Machine-learning estimates, not calculations

ML-r2SCAN+rVV10 gives orthorhombic Nb₃B₄(001) covered by hexagonal Ti₂AlC(0001) a work of separation of 4.01 J/m².